Estimates, from a fitted model

# ML-estimated band gap [electron-volts]; ML-estimated formation enthalpy [eV atom⁻¹]; ML-estimated ε_0; ML-estimated thermal conductivity [W/(cm K)]; ML-estimated Debye temperature θ_D [K]
Al0.28In0.72P | 2.06 -0.46 11.5 0.118 342
CaTa2Ni2SO7 | 2.42 -2.4 19.9 0.0238 422
Nd3La(SO)3 | 2.93 -3.2 20.3 0.0214 328
TiO1.96N0.04 | 3.11 -3.2 56 0.057 701
Zn6Re3Ni2Se5S21 | 1.15 -0.49 10.5 0.0176 254
NaPHTlO3 | 4.12 -1.7 10.8 0.0091 242
La2SnO2Se3 | 1.70 -2.3 19.4 0.0174 245
GePb0.8Ba0.2Se2 | 1.07 -0.56 28.7 0.00433 170
hexagonal Mg0.95Mn0.05O (P63mc) | 5.69 -3.1 11.1 0.144 862
Hf0.97Zr0.03O12 | 2.86 -0.60 6.5 0.0170 241
Sr1.7Ba0.3CdTeO6 | 3.86 -2.3 14.5 0.0177 386
Yb(IO3)3 | 3.46 -1.1 11.8 0.0172 255
Y0.0004In0.02Ga0.0196Sn0.99Te | 0.26 -0.30 134 0.0215 194
BaTiS2.96Se0.04 (R3m) | 0.40 -1.9 41.0 0.00410 282
GdAlSb2O8 | 3.86 -2.5 12.9 0.058 496
Cs2Cd2In4Mo3O18 | 3.35 -1.9 11.9 0.0153 289